Surrogate-model predictions for materials that may not exist

Task: estimate the ML-DFT (r2SCAN) result for Sr5MgIn2P2O14 (space group #14) (at 300 K).
Answer: isotopically pure lattice thermal conductivity 1.61 W/(m K)

Q: What does ML-DFT (r2SCAN) give for PuZr2Se2SO3 (space group P1) (at 300 K)?
A: The isotopically pure lattice thermal conductivity is 4.8 W/(m K).